Surrogate-model predictions

4H-SiC (space group P6_3mc, No. 186), Ni atom occupying a C lattice site neighboring a Cl atom occupying a Si lattice site
functional: estimated HSE06
binding energy (positive if they attract) (Cl_Si(+2) + Ni_C(0) → Cl_Si–Ni_C(+2)): 2.42 eV

AlN, vacant N site neighboring a Fe atom occupying an Al lattice site
functional: ML-HSE06
binding energy (positive if they attract) (Fe_Al(-1) + v_N(-1) → Fe_Al–v_N(-2)): 1.5 eV

rutile SnO2 (space group P42/mnm), Ti on Sn's site next to W on Sn's site
functional: ML-predicted HSE06
binding energy (positive if they attract) (Fermi level at the conduction band's bottom): 0.12 eV

quartz-type GeO2, vacant Ge site neighboring a Be atom occupying a Ge lattice site
functional: ML-HSE06
binding energy (positive if they attract) (Be_Ge(-2) + v_Ge(-2) → Be_Ge–v_Ge(-4)): -1.28 eV

ferroelectric orthorhombic HfO2, Se atom occupying an O lattice site neighboring a C atom occupying a Hf lattice site
functional: surrogate HSE06
binding energy (positive if they attract) (C_Hf(-5) + Se_O(0) → C_Hf–Se_O(-5)): 2.02 eV

θ-Al2O3, P atom occupying an Al lattice site neighboring a Li atom occupying an Al lattice site
functional: surrogate HSE06
binding energy (positive if they attract) (Li_Al(-1) + P_Al(+2) → Li_Al–P_Al(+1)): 1.47 eV

diamond cubic Si (space group Fd-3m), interstitial Co next to interstitial Si
functional: estimated HSE06
binding energy (positive if they attract) (Fermi level at mid-gap): 0.87 eV

wurtzite GaN (space group P63mc), C on N's site next to Ca on Ga's site
functional: ML-HSE06
binding energy (positive if they attract) (between neutral defects): 0.76 eV